* NaSnI3 in R-3, no. 148: ML-r²SCAN+rVV10 atomization energy per atom 2.65 eV atom⁻¹
* Bi13Ga2 in P-1, no. 2: ML-r2SCAN atomization energy per atom 2.28 eV atom⁻¹
* NaAg3S2 in R-3m: ML-r2SCAN atomization energy per atom 2.99 eV atom⁻¹
* Zr4Ta3 in P6/mmm, no. 191: ML-r2SCAN atomization energy per atom 6.52 eV atom⁻¹
* O18H10N4 in C2/c, no. 15: ML-r²SCAN+rVV10 atomization energy per atom 3.60 eV atom⁻¹
* Y4RhGa in C2/c, no. 15: ML-r2SCAN atomization energy per atom 4.66 eV atom⁻¹
* CuMn3Sn2S8 in R3m: ML-r2SCAN atomization energy per atom 3.81 eV atom⁻¹
* NaInMgCl6 in C2, no. 5: ML-r²SCAN+rVV10 atomization energy per atom 3.34 eV atom⁻¹
* Sc2TeO6 in P42/mnm, no. 136: ML-r2SCAN atomization energy per atom 5.76 eV atom⁻¹
* Sr2Cr3B2O2 in I4/mmm, no. 139: ML-r2SCAN atomization energy per atom 4.83 eV atom⁻¹
* BaMg3Ti2O7 in Cm, no. 8: ML-r2SCAN atomization energy per atom 5.84 eV atom⁻¹
* S3As2Te in C2/m: ML-r2SCAN atomization energy per atom 2.87 eV atom⁻¹